About these data: all values are estimated by a machine-learned model of the named method and are neither calculated nor measured. Some random noise has been added.

For the interface between In (101) and lithium niobate-structured LiNbO3 (11-20) containing H at 1.22 monolayer coverage (remark: not checked against measurements), the relaxed separation work expected from estimated DFT (r2SCAN) is 0.0 J/m2.
Checked the estimated r²SCAN+rVV10 relaxed interfacial work of separation for bixbyite-structured Sc2O3 (110) covered first with 7.3e14 S atoms per square centimetre and then with Rh (001) (remark: this method failed a lab check: a work of adhesion's change between two substrates) and got 0.9 J/m2.
For a single Ru interstitial at the boundary between Si (001) and a film of a-Tb2O3 (remark: an idealized interface; a learned potential made the glass), the best-site segregation energy at the estimated DFT (r2SCAN) level of theory is about -0.78 eV.
In the estimated DFT (r2SCAN) description of an interface holding a sheet density of 1.2e15 N atoms per cm² between Cu (001) and HfO2 (110) (polar orthorhombic hafnia type) (remark: not checked against measurements), the relaxed separation energy per unit area is 0.0 J/m2.
Here the E_bind (neutral defects, positive means attraction) for the Bi_{Ge}–Coᵢ pair in zincblende Si₀.₅Ge₀.₅ (#216, alloy in an ordered configuration) is given by estimated hybrid DFT (HSE06) as about 0.1 eV.
Entry for F on Ge's site next to interstitial vanadium in zinc-blende SiGe (F-43m, an ordered alloy): estimated hybrid DFT (HSE06) E_b (> 0 is attractive) for neutral pair from neutral constituents = 2.4 eV.
In this work, the film-substrate work of separation (including relaxation, with the impurity remaining on the surface where it is more stable) for the K (110)/tungsten carbide-structured MoC (10-11) interface with 10.8 atoms of Mg per square nanometre (remark: not checked against measurements) at the estimated DFT (r2SCAN) level is 0.5 J/m2.
Entry for a Nb–N defect pair (Nb_i–N_O) in ceria (ceric oxide): estimated hybrid DFT (HSE06) binding energy for neutral pair from neutral constituents (positive if bound) = about 2.0 eV.
For the vacancy-centred GaV cluster in silicon-I with the Cl_i defect attached (remark: all defects neutral), the binding energy of the added interstitial at the estimated hybrid DFT (HSE06) level of theory is 4.3 eV.
The estimated r²SCAN+rVV10 prediction for the separation energy per unit area (after relaxation, impurity kept on the side that minimizes the energy) of the Au (111)/rutile-structured OsO2 (110) interface after the addition of S impurities at 6.4e14 cm⁻² (remark: this method has passed no lab check, and failed one on pairs that react) is 0.9 J/m2.
The value we adopt for the estimated DFT (r2SCAN) interface segregation energy (lowest-energy interface site minus semiconductor bulk site) of As on the Ge sublattice sitting between the TiSi2 (C54) film and the Ge (001) surface (remark: an idealized interface) is about -1.3 eV.
